{"formula": "amorphous As62Al38 oxide", "xc": "an ML model of a learned potential", "mass density [g/cc]": 3.3}